ML-HSE predicts that CrNpO$_4$ in Pna2$_1$ has a predicted band gap of 2.54 eV.

ML-r2SCAN+rVV10 gives the KMgF$_3$(110) (cubic perovskite structure)–Ag(001) interface (remark: this method failed a lab check) a work of separation of 0.46 J/m².

ML-r2SCAN+rVV10, quasi-harmonic to first order gives Ho2MgIn8GeTe2 in P-6m2 a mean linear thermal expansion at 300 K by r2SCAN of 17.2 10⁻⁶/K.

ML-r2SCAN+rVV10 gives Br$_{35}$Cl$_5$Fr$_{16}$Na$_{24}$ in P$\bar{1}$ a static dielectric constant of 7.2.

ML-r²SCAN gives melt-quenched amorphous Si$_{0.42}$Mg$_{0.24}$Y$_{0.19}$Sc$_{0.15}$O$_{1.59}$ (remark: a learned potential made the glass) a predicted gap with tail states of 4.46 eV.

ML-r²SCAN gives the (11-23) surface of YAl3Ge4Rh in R3m a work function of 4.33 eV.

ML-r²SCAN gives TaH$_6$C$_2$O$_2$Br$_3$ in P$\bar{1}$ a shear modulus of 4.79 GPa.

ML-r2SCAN+rVV10 with HSE06 band edges predicts that the AlF$_3$(01$\bar{1}$2) (rhombohedral trifluoride structure)–Ni(111) interface has an electron barrier of 2.17 eV.